Rough figures, taken from calculations and perturbed at random

[approximate HSE06] 4H-SiC (P63mc), B_C-P_Si pair: ε(+1/0) above the valence band maximum = 0.22 eV
[approximate HSE06] monoclinic HfO2, nearest-neighbour pair of one Ca atom in place of a host Hf atom and Cu at an interstitial site: -1/-3 charge-state transition energy above the VBM = 5.38 eV